Crystal, Functional, Unrelaxed work of separation W_sep [J m-2]
Al(111) contact to 1L-MoSi2N4, ML-r²SCAN+rVV10, 0.3
W(111) contact to 1L-InSe, ML-r²SCAN+rVV10, 4.4
PdTe2 contact to 1L-MoTe2, ML-r²SCAN+rVV10, 0.3
monolayer Sb2Te3 on Td-WTe2, ML-r²SCAN+rVV10, 0.3
Al(110) contact to 1L-WSSe (Se side down), ML-r²SCAN+rVV10, 0.5
Re(10-10) contact to 1L-MoTe2, ML-r²SCAN+rVV10, 1.6
Mg(10-10) contact to 1L-BiOI, ML-r²SCAN+rVV10, 0.3
Os(10-10) contact to 1L-GaTe, ML-r²SCAN+rVV10, 1.6